Formula; Space group; Method; Permittivity at 633 nm (ε2)
La2YMg3Te3 (lanthanum yttrium magnesium telluride); Imma; ML-r2SCAN+rVV10; 10.0
Zn-In-Mn compound ZnInMn2; P21/m; ML-r2SCAN; 20.6
Ca-Mg-Ir compound Ca8Mg2Ir; C2/m; ML-r2SCAN; 7.4
TbPtSi2 (terbium platinum silicide); P2/m; ML-r2SCAN; 16.1
NbAl12Cr3Fe5Mo; Fm-3m; ML-r2SCAN; 21.1
La-Ag-Ga compound LaAgGa; C2/m; ML-r2SCAN; 18.9
Ba-Mg-Al-Pd compound Ba2MgAl4Pd; Cmcm; ML-r2SCAN; 17.3
Rh-Pt-Zn compound Rh2Pt9Zn; P4/mmm; ML-r2SCAN; 25.9